ML estimates for materials that may not exist (not calculations).

ML-r2SCAN gives the ordered Sr0.5Ca0.5La7 (112) surface (P4/mmm, #123) an electron work function of 2.99 eV.
ML-r2SCAN gives Cs2U2O7 (P-43m) (remark: without LO-TO splitting) a maximum zone-center phonon frequency (no LO-TO splitting) of 757 cm-1.
ML-HSE06 on a learned potential's paths gives Ga vacancy hopping in bixbyite gallium sesquioxide (ion charge: 3, path: the easiest) a migration barrier Em of 1.44 eV.
ML-HSE06 predicts that Sr2(OH)2IrBr (Cm, #8) has a predicted bandgap energy of 3.27 eV.
ML-r2SCAN gives CuNiMn2Cr8S16 (R3m, #160) a bulk modulus of 89 GPa.
ML-r2SCAN gives the Pb2CrTaO6 (01-12) surface (R-3, #148) (from the bulk band edges) an ionization potential of 4.91 eV.
ML-r2SCAN with HSE06 band edges gives Ta replacing W (Ta_W) in cubic hafnium tungstate (remark: further charges may be stable) a (0/-) CTL above the VBM of 1.52 eV.
ML-r2SCAN gives a neutral Li monovacancy (V_Li) in LiScO2 (lithium scandium oxide) (Pnma, #62) (Li-rich) a formation energy of 4.86 eV.
ML-HSE06+SOC gives the CdxMg1−xS (x = 0.1875)/In0.1875Al0.6875Ga0.125As0.5625Sb0.4375 heterojunction, coherently strained to (001)-oriented InP (remark: this method failed a lab check) a valence band discontinuity ΔEv (positive if higher in Cd0.1875Mg0.8125S) of -2.19 eV.
ML-r2SCAN+rVV10 with HSE06 band edges gives Nb(110) on K-ended KMgF3(001) (cubic perovskite structure) a ΦBn of 3.12 eV.
ML-r2SCAN+rVV10 predicts that YTaBi2Te4 (Cmme, #67) has a ΔHf of -0.59 eV per atom.
ML-r2SCAN with HSE06 band edges predicts that a ZrCr2 contact to CdSe(0001) (remark: this method failed a lab check) has a ΦBn of -0.48 eV.